Learned estimates of DFT results (not first-principles results):

[ML-r2SCAN] Pu5Y3 (space group No. 140): plasma frequency = 1.6 eV
[ML-r²SCAN, from the Fermi surface] Ni3B2Ga (space group No. 164): average plasma frequency = 4.6 eV
[ML-r2SCAN] YIr8Ag3 (space group No. 160): plasma frequency = 4.0 eV
[ML-r2SCAN] Y3Cu8In (space group P3m1): plasma frequency = 2.4 eV
[ML-r2SCAN] Mg2RuZn2 (space group No. 12): plasma frequency = 4.3 eV
[ML-r2SCAN] Sr8In3Si3Pt6Au3 (space group No. 129): plasma frequency = 2.7 eV
[ML-r2SCAN] Ni3Au2Ge2 (space group No. 35): plasma frequency = 4.3 eV
[ML-r²SCAN+rVV10] Bi2SbTe2S (space group P-3m1): plasma frequency = 0.4 eV
[ML-r2SCAN] Ca2Ir2Pt (space group No. 71): plasma frequency = 5.0 eV
[ML-r²SCAN+rVV10] Ca14Mg2Ta7Ti (space group No. 71): plasma frequency = 1.8 eV
[ML-r2SCAN] Y3Cu2Sn7 (space group No. 65): plasma frequency = 4.0 eV
[ML-r2SCAN] AlTiIrO6 (space group No. 99): plasma frequency = 0.6 eV
[ML-r2SCAN] CaHf10Ti3Sn4C8 (space group No. 1): plasma frequency = 3.2 eV
[ML-r2SCAN] Li3ScAl12Cu2 (space group No. 113): plasma frequency = 4.4 eV
[ML-r2SCAN] CaTc9SnRh2W3 (space group No. 115): plasma frequency = 3.6 eV
[ML-r2SCAN] ScGaAs (space group P-62m): plasma frequency = 3.4 eV
[ML-r2SCAN] Sr2PdVAl6 (space group No. 148): plasma frequency = 2.1 eV
[ML-r2SCAN] SrZn4Al8Si (space group No. 99): plasma frequency = 5.1 eV
[ML-r2SCAN] Ba2GdRhO6 (space group R-3m): plasma frequency = 1.1 eV
[ML-r²SCAN, from the Fermi surface] BaTi2Nb9Se17 (space group No. 148): average plasma frequency = 1.2 eV
[ML-r2SCAN] ZrAs2 (space group No. 62): plasma frequency = 1.6 eV
[ML-r2SCAN] WTb9Ga2 (space group No. 148): plasma frequency = 1.8 eV
[ML-r2SCAN] Hf2FeCo2CuGa2 (space group P-4m2): plasma frequency = 3.2 eV
[ML-r2SCAN] AcYAu11 (space group No. 12): plasma frequency = 4.3 eV
[ML-r2SCAN] Sn3Ni2Pd2Sb4 (space group No. 6): plasma frequency = 4.6 eV
[ML-r2SCAN] YTi4N5 (space group No. 166): plasma frequency = 5.4 eV
[ML-r2SCAN] MnPd2Au5 (space group No. 55): plasma frequency = 5.1 eV
[ML-r²SCAN+rVV10] Ba2GaTe (space group No. 63): plasma frequency = 1.6 eV
[ML-r2SCAN] Hf15Sc6N16 (space group No. 160): plasma frequency = 2.8 eV
[ML-r2SCAN] Ba12Sr3La2Al9Ni2 (space group No. 2): plasma frequency = 1.3 eV
[ML-r²SCAN, from the Fermi surface] CaZr6AlGe3 (space group No. 187): average plasma frequency = 2.4 eV
[ML-r2SCAN] Ru15InB24 (space group P3m1): plasma frequency = 3.1 eV